RbTmO2 [R-3m], Cl on O's site by ML-HSE06 hybrid DFT (remark: further charges may be stable; 4f levels left out) => (+/0) donor level above the valence band 5.2 eV
Ba₄Ta₂O₉ [P2₁/c, monoclinic], antisite Ta on the Ba sublattice by ML-r2SCAN with HSE06 band edges (remark: further charges may be stable) => (+/0) donor level above the valence band 4.5 eV